{"compound": "Na5OsO6", "space_group": "#12", "method": "ML-r²SCAN", "valence-band separation E_v1 − E_v2 within the VBM spin channel [eV]": 1.553}
{"compound": "Sr2BiScO6", "space_group": "R-3", "method": "ML-r²SCAN+SOC", "SOC-induced valence-band spin splitting [meV]": 0.00}
{"compound": "Ca6Al9Cr2Ir9", "space_group": "#65", "method": "ML-r²SCAN", "density [g/cc]": 8.05}
{"compound": "AgScSnSe4", "space_group": "#74", "method": "ML-r²SCAN+rVV10", "cohesive energy E_c [eV atom⁻¹]": 3.95}
{"compound": "Cs4Na6CaSc4Te12", "space_group": "Cmcm", "method": "ML-r²SCAN", "estimated minimum direct band gap [eV]": 1.92}
{"compound": "K2Ag2GeO4", "space_group": "Fddd", "system": "at 300 K", "method": "ML-r²SCAN", "median mean free path of heat-carrying phonons [nm]": 5.9}
{"compound": "C8H10BaN4O8", "space_group": "#2", "method": "ML-r²SCAN+rVV10", "cohesive energy E_c [eV atom⁻¹]": 5.03}
{"compound": "Pr2SnBiMoO6", "space_group": "#139", "method": "ML-r²SCAN", "plasmonic figure of merit −ε′/ε″ at 633 nm": 0.02}
{"compound": "Sc3Ta2WC6", "space_group": "P42/mcm", "method": "ML-r²SCAN", "remark": "probably metallic, and in good metals electrons carry most of the heat", "minimum lattice thermal conductivity [W m-1 K-1]": 1.83}
{"compound": "SrCaZnSbAs", "space_group": "#36", "method": "ML-r²SCAN+rVV10", "gap to the next-higher conduction band [eV]": 0.58}
{"compound": "Cs2LiScBr6", "space_group": "#166", "method": "ML-r²SCAN+rVV10 shifted to the HSE06 gap", "refractive index at a wavelength of 589 nm": 1.88}
{"compound": "La3Zn2InAu3", "space_group": "#149", "method": "ML-r²SCAN", "lowest plasmon energy ħω_pl [eV]": 11.7}
{"compound": "Al2Fe5Os", "space_group": "#38", "method": "ML-r²SCAN", "interband ε_2 at 1 eV": 39.8}
{"compound": "RhMo3Te6", "space_group": "#148", "method": "ML-r²SCAN", "DOS at the Fermi level [per eV per atom]": 0.518}
{"compound": "Ti7Ni17O56", "space_group": "#2", "method": "ML-r²SCAN+U", "energy of the lowest non-ferromagnetic order relative to the ferromagnetic state [meV per magnetic atom]": -6}
{"compound": "W2S3Se", "space_group": "#6", "system": "300 K", "method": "ML-r²SCAN+rVV10", "median mean free path of heat-carrying phonons [nm]": 198}
{"compound": "ScZnAlGe", "space_group": "C2/m", "method": "ML-r²SCAN", "interband ε_2 at 1 eV": 36.7}
{"compound": "Hf4Zr3InPt6Rh2", "space_group": "#123", "method": "ML-r²SCAN", "interband ε_2 at 5 eV": 13.5}
{"compound": "Ca3AgGa3", "space_group": "#12", "method": "ML-r²SCAN", "density [g/cc]": 4.25}
{"compound": "ZrFeH3", "space_group": "#63", "method": "ML-r²SCAN", "abs(P(E_F)) [%]": 0.1}
{"compound": "Er4Ga18Co9Pt2Rh3", "space_group": "#63", "method": "ML-r²SCAN", "elastic modulus [GPa]": 176}
{"compound": "TiPd5Zn2", "space_group": "#139", "method": "ML-r²SCAN", "density [g/cc]": 10.2}
{"compound": "MgS0.4375Te0.5625/CdS0.625Se0.375 on GaAs(001)", "method": "ML-HSE06+SOC", "estimated energy gap of CdS0.625Se0.375 [eV]": 1.72}
{"compound": "Al2CrB2", "space_group": "#127", "method": "ML-r²SCAN", "resistivity × MFP, worst axis [×10⁻¹⁶ Ω m²]": 45.9}